# Learned estimates of DFT results for real and hypothetical materials

Sn$_2$IrLa (#63); ML-r2SCAN; intensity reflection coefficient at 650 nm: 48.5 %
Co$_2$AgSe$_3$ (#164); ML-r2SCAN; intensity reflection coefficient at 650 nm: 48.2 %